Estimates from a network trained on simulations for known or invented materials:

According to ML-r2SCAN+rVV10, Y₂SiSe (space group I4₁/amd) has a modulus of rigidity (G) of 51 GPa.
According to ML-r²SCAN, the (131) face of Ca₂BiF (space group Cmcm) has a γ_surf of 0.6 J m⁻².
According to ML-r2SCAN+rVV10, Mg2Be5ZnTe5S3 (space group P-1) (temperature: 300) has an isotopically pure average lattice thermal conductivity at 300 K (r2SCAN, BTE) of 11 W m-1 K-1.
According to ML-r2SCAN+rVV10, Rb2Mg3TlMo3N9 (space group P-1) has a predicted band gap Eg of 2.2 eV.
According to ML-r²SCAN, Mg3(BO3)2 (space group R-3c) has an ion-clamped dielectric constant (r²SCAN) of 2.8.
According to ML-r²SCAN, Ca₅Mg₃FeRuO₁₀ (space group P2₁) has a B0 of 136 GPa.
At the ML-r²SCAN level, an amorphous SiO₂–HfO₂ dielectric stack incorporating a layer of Ta–La–O with cation fractions of 75% Ta and 25% La (remark: a learned potential made the glass; this method failed a lab check; the HfO2 is largely crystalline) shows a ΔVth of -0.26 V.
At the ML-r2SCAN+rVV10 level, zinc(0001) deposited on SnO2-terminated barium stannate (001) (cubic perovskite type) (remark: this method failed a lab check) shows a work of separation of 1.1 J m⁻².